Q: What does ML-r2SCAN give for the (110) facet of SrMgF4 in Cmc21 (from the bulk band edges)?
A: The ionization potential is 8.14 eV.

Q: What does ML-HSE06 give for the (10-10) facet of CdSe in P63mc (from the bulk band edges)?
A: The ionization potential is 6.36 eV.

Task: estimate the ML-r²SCAN with HSE06's shift result for Al-O-N glass (N/(N+O) = 0.3) (remark: a learned potential made the glass; this method failed a lab check).
Answer: predicted Tauc gap 4.49 eV

Q: What does ML-r²SCAN+rVV10 with HSE06 band edges give for a Pm-3m Pd3Sn(110) contact to R-3m CuCrO2(1-102) (remark: this method failed a lab check)?
A: The electron barrier is 1.85 eV.

Q: What does ML-r²SCAN with HSE06 band edges give for Hf on Al's site in Al2SiO5 in Pnnm (remark: further charges may be stable)?
A: The transition level above valence band (+1/0) is 5.80 eV.

Task: estimate the ML-r2SCAN result for CaGe on GaN(000-1).
Answer: interface energy 1.18 J/m²

Task: estimate the ML-r²SCAN+rVV10 result for TiN(001)/B-type pentoxide-type Nb2O5(110) (remark: this method failed a lab check).
Answer: work of separation 1.36 J/m²

Task: estimate the ML-RPBE result for the (02-21) surface of TlCr2S4 in R-3m.
Answer: adsorption energy of OH by RPBE 0.28 eV

Q: What does ML-r2SCAN give for Mg2IrIn3 in P63/mmc?
A: The shear modulus is 29.0 GPa.

Task: estimate the ML-r²SCAN+U result for the (121) surface of GeCoO3 in P21/m (from the bulk band edges).
Answer: ionization potential 6.89 eV

Task: estimate the ML-r²SCAN+rVV10 with HSE06 band edges result for Fdd2 Ag2O3(010) with a R-3m KBiS2(10-14) overlayer.
Answer: valence offset (film less substrate) 0.78 eV

Q: What does ML-r2SCAN give for Ti9Zn2Cu in P4/mmm?
A: The formation energy is -0.08 eV/atom.

Q: What does ML-r2SCAN give for the (100) facet of CrSb2O6 in C2/c?
A: The ionization potential is 5.36 eV.

Q: What does ML-r2SCAN give for a neutral missing oxygen atom (VO) in SrGeO4H2 in I-42d (O-rich)?
A: The formation energy is 3.21 eV.

Task: estimate the ML-HSE06 result for N on S's site in La2S3 in Pbcn (remark: further charges may be stable).
Answer: transition level above valence band (0/-1) 0.80 eV

Task: estimate the ML-HSE06 result for a missing oxygen atom (VO) in CrNbO4 in C2/c (remark: further charges may be stable).
Answer: transition level above valence band (+1/0) 2.68 eV

Q: What does ML-r²SCAN+U give for Ti11NiP2S24O5 in Pc?
A: The static dielectric constant is 15.4.

Task: estimate the ML-r2SCAN result for amorphous Si81Lu19 oxide (remark: a learned potential made the glass).
Answer: static dielectric constant 5.43

Q: What does an ML model of the study of adsorption in HSE06 (starting from r²SCAN's structures) give for the (021) facet of W3CoSi8 in Cmmm?
A: The adsorption energy of H by HSE06 is -0.61 eV.

Task: estimate the ML model of a learned potential result for Ge–As–Sb–Te glass (2 at.% Ge, 23 at.% As, 3 at.% Sb and 72 at.% Te).
Answer: density 5.62 g/cm³

Task: estimate the ML-r2SCAN result for CaGe3Au2S5 in P-4m2.
Answer: hole mass 0.70 m_e

Task: estimate the ML-r²SCAN with HSE06 band edges result for a substitutional nitrogen impurity at the oxygen site (NO) in ScTaO4 in P2/c (remark: further charges may be stable).
Answer: transition level above valence band (0/-1) 2.14 eV

Q: What does ML-r²SCAN+rVV10 give for Ca(111) on WO3(001) (monoclinic tungsten trioxide structure) (remark: this method failed a lab check)?
A: The work of separation is 3.46 J/m².

Q: What does ML-r2SCAN give for Na2GeO3 in Pnna (at 300 K)?
A: The isotopically pure lattice thermal conductivity is 3.7 W/(m K).

Task: estimate the ML-r²SCAN+U result for CaZrTa(PO4)3 in R3c.
Answer: predicted band gap 1.01 eV

Task: estimate the ML-HSE06 result for the (10-1) facet of Na4Si2S5 in P-1 (from the bulk band edges).
Answer: ionization potential 5.25 eV

Task: estimate the ML-r2SCAN result for amorphous Al2O3 with a ReSc metal gate (remark: a learned potential made the glass).
Answer: unrelaxed work of separation 3.60 J/m²

Q: What does an ML model of a learned potential give for Si–Sb–Te–Se glass (10 at.% Si, 37 at.% Sb, 34 at.% Te and 19 at.% Se)?
A: The density is 5.20 g/cm³.

Q: What does ML-r²SCAN+rVV10 give for a neutral missing thallium atom (VTl) in TlAlS2 in I-42d (Tl-rich)?
A: The formation energy is 1.91 eV.

Q: What does ML-r2SCAN give for SrSmAgS3 in Pnma?
A: The hole mass is 1.13 m_e.

Task: estimate the ML-r²SCAN+rVV10 result for C8H28Cl8N4O2Sn in P-1.
Answer: electron effective mass 2.06 m_e

Task: estimate the ML-r²SCAN+rVV10 result for K5AgO2Se in P4/mmm.
Answer: formation energy -1.18 eV/atom